Learned estimates of DFT results:

an ML model of a dielectric-dependent hybrid+SOC run on KNbO3/KNb0.5Ta0.5O3 interface (substrate: BaSnO3(001)) (remark: this method failed a lab check) finished: valence-band edge of KNbO3 above that of KTa0.5Nb0.5O3 = 0.1 eV